BaAgSbSe3 (P2_1/m, No. 11) | ML-r2SCAN+rVV10 | elastic constant (C66): 33.8 GPa
ZrTaMg (Imma, No. 74) | ML-DFT (r2SCAN) | elastic constant (C66): 32.0 GPa
AlZrNbSe6 (P4_2nm, No. 102) | ML-DFT (r2SCAN) | elastic constant (C66): 39.8 GPa
ordered K1.5Na0.5HfO3 (C2/m, No. 12) | ML-DFT (r2SCAN) | elastic constant (C66): 65.1 GPa
Ra2Sr3Si5Ag10Te15S5 (P2, No. 3) | ML-r2SCAN+rVV10 | elastic constant (C66): 16.2 GPa
Ti2Mn2Ir2ZnSn (P-4m2, No. 115) | ML-DFT (r2SCAN) | elastic constant (C66): 9.3 GPa
Rb2AgMn3F12 (P-1) | ML-r2SCAN+U | elastic constant (C66): 19.4 GPa
C4H6FeN8 (P21/c) | ML-r2SCAN+rVV10 | elastic constant (C66): 12.6 GPa
C6H7BrO4 (P-1) | ML-r2SCAN+rVV10 | elastic constant (C66): 7.9 GPa
SrCaCrTaO6 (Pc, No. 7) | ML-r2SCAN+U and HSE06 | elastic constant (C66): 104.6 GPa
CdBeSe2 (Pmc2_1, No. 26) | ML-DFT (r2SCAN) | elastic constant (C66): 23.4 GPa
Ce3Tm8Ta3Hg9 (C2/m, No. 12) | ML-DFT (r2SCAN) | elastic constant (C66): 41.4 GPa
Ba5Au2Sn (I222) | ML-DFT (r2SCAN) | elastic constant (C66): 9.8 GPa
Hf4NS3 (Cmmm) | ML-DFT (r2SCAN) | elastic constant (C66): 71.8 GPa
Mg5In4TePdAu (Pmmm, No. 47) | ML-DFT (r2SCAN) | elastic constant (C66): 22.9 GPa
MgNiPdO4 (Imma, No. 74) | ML-r2SCAN+U | elastic constant (C66): 38.5 GPa
MgRu2P (Cmcm, No. 63) | ML-DFT (r2SCAN) | elastic constant (C66): 77.7 GPa
Ba6As5Te (C2/m) | ML-r2SCAN+rVV10 | elastic constant (C66): 19.4 GPa
TiTa4Y4 (I4/m) | ML-DFT (r2SCAN) | elastic constant (C66): 32.9 GPa
LiNa2P3O9 (P-1, No. 2) | ML-DFT (r2SCAN) | elastic constant (C66): 23.4 GPa
YZr3Pt (P2_1/m, No. 11) | ML-DFT (r2SCAN) | elastic constant (C66): 40.1 GPa
Mg4Zn6Ag18Mo12C5 (C2/m) | ML-DFT (r2SCAN) | elastic constant (C66): 50.7 GPa
Sn2SeS (P21/m) | ML-r2SCAN+rVV10 | elastic constant (C66): 29.3 GPa
Yb5ScTa3O6 (Immm) | ML-DFT (r2SCAN) | elastic constant (C66): 82.5 GPa
La4RhS3 (Cmmm, No. 65) | ML-r2SCAN+rVV10 | elastic constant (C66): 29.5 GPa
C4H2BrIN2 (Pnma, No. 62) | ML-DFT (r2SCAN) | elastic constant (C66): 5.2 GPa
MgNiC (Pnma, No. 62) | ML-DFT (r2SCAN) | elastic constant (C66): 45.7 GPa
V3TaRu (C2/m, No. 12) | ML-DFT (r2SCAN) | elastic constant (C66): 80.5 GPa
CuB6Te9Pd5Ru3 (Pnma) | ML-DFT (r2SCAN) | elastic constant (C66): 47.9 GPa
Ba4BiPO (I4mm, No. 107) | ML-r2SCAN+rVV10 and r2SCAN | elastic constant (C66): 22.0 GPa
PrCo2Ge2 (Ama2, No. 40) | ML-DFT (r2SCAN) | elastic constant (C66): 70.8 GPa
Pt3Mg (Cmmm) | ML-DFT (r2SCAN) | elastic constant (C66): 108.6 GPa